Approximate values: calculated results with some random noise added.

Estimated energy to transfer the dopant from the In0.5Ga0.5P interior to the interface for bismuth occupying the phosphorus site at the boundary between the In0.5Al0.5P layer and the underlying In0.5Ga0.5P(001) (0.78×10¹⁴ per cm²) (approximate DFT (r2SCAN)): 0.0 eV.
The table lists the approximate DFT (r2SCAN) segregation energy from bulk Ge for Se in place of Ge or Si at the interface of Si0.5Ge0.5 on Ge(001) (0.78×10¹⁴ per cm²) (remark: the alloy is an ordered stand-in) as about -0.2 eV.
Within the approximate hybrid DFT (HSE06) approximation, the segregation energy from bulk Si for Ga in place of Ge or Si at the interface of Si0.5Ge0.5 on Si(110) (1.19×10¹⁴ per cm²) (remark: the alloy is an ordered stand-in) takes the value -0.32 eV.
Density functional theory with approximate hybrid DFT (HSE06) puts the energy to transfer the dopant from the In0.5Ga0.5P interior to the interface for a substitutional Bi impurity (As or P site) at the In0.5Ga0.5P/GaAs(001) interface (1.56×10¹⁴ per cm²) at about -0.15 eV.
Note on Cl as an interstitial at the interface of Ge on Si(001) (0.84×10¹⁴ per cm²) (remark: another sort of site lies lower): segregation energy from bulk Si with approximate DFT (r2SCAN) is 0.02 eV.
The segregation energy from bulk Si that approximate DFT (r2SCAN) assigns to P substituting for Ge or Si at the Si0.5Ge0.5/Si(001) heterointerface (1.69×10¹⁴ per cm²) (remark: the alloy is an ordered stand-in) is -0.02 eV.
Next is sulfur occupying the arsenic site at the boundary between the Al0.25Ga0.75As layer and the underlying GaAs(001) (1.56×10¹⁴ per cm²), where approximate hybrid DFT (HSE06) puts the energy to transfer the dopant from the GaAs interior to the interface at about -0.10 eV.
Question: For P in place of N at the interface of In0.25Ga0.75N on GaN(0001) (2.85×10¹⁴ per cm²), what is the energy to transfer the dopant from the In0.25Ga0.75N interior to the interface in approximate DFT (r2SCAN)? Answer: about -0.2 eV.
What does approximate DFT (r2SCAN) give for the segregation energy from bulk Si of N substituting for Ge or Si at the Si/Si0.75Ge0.25(001) interface (0.83×10¹⁴ per cm²) (remark: another sort of site lies lower; the alloy is an ordered stand-in; a nearly equal site gives another shift)? about -0.11 eV.
For a substitutional N impurity (As or P site) at the In0.5Ga0.5As/InP(001) interface (0.72×10¹⁴ per cm²), the energy to transfer the dopant from the InP interior to the interface at the approximate DFT (r2SCAN) level of theory is about 0.0 eV.
The approximate DFT (r2SCAN) value of the segregation energy from bulk Si for S in place of Ge or Si at the interface of Ge on Si(001) (0.84×10¹⁴ per cm²) is about 0.07 eV.
Our approximate hybrid DFT (HSE06) estimate of the segregation energy from bulk Ge for S in place of Ge at the interface of GaAs on Ge(110) (1.46×10¹⁴ per cm²) (remark: another sort of site lies lower) is -0.50 eV.
Our approximate DFT (r2SCAN) estimate of the energy to transfer the dopant from the GaN interior to the interface for the Al0.25Ga0.75N/GaN(0001) heterojunction with an interfacial F interstitial (2.85×10¹⁴ per cm²) is -0.17 eV.
Turning to a substitutional Fe impurity (Ga or In site) at the In0.5Ga0.5As/InP(001) interface (1.43×10¹⁴ per cm²), the approximate hybrid DFT (HSE06) energy to transfer the dopant from the In0.5Ga0.5As interior to the interface amounts to -0.07 eV.
If you need the segregation energy from bulk Ge for interstitial Li at the GaAs/Ge(110) interface (1.46×10¹⁴ per cm²), approximate DFT (r2SCAN) gives -0.01 eV.
